# Learned estimates of DFT results (not calculations)

When a substitutional silicon impurity at the gallium site in Ga$_{2}$InSb$_{3}$ (space group #9) is calculated with ML-HSE06 (remark: further charges may be stable), the (0/+) defect level above the top of the valence band is 0.7 eV.
We ran ML-HSE06 on a substitutional molybdenum impurity at the tantalum site in Ni$_{3}$S$_{8}$Ta$_{2}$ (space group #55) (remark: further charges may be stable) and found that its (0/+) defect level above the top of the valence band is 0.7 eV.